Output of a DFT surrogate (not first-principles results):

Q: What does ML-r2SCAN give for monoclinic Sn₃PMo₃SbO₁₆ (space group Pm)?
A: The shear modulus is 39.4 GPa.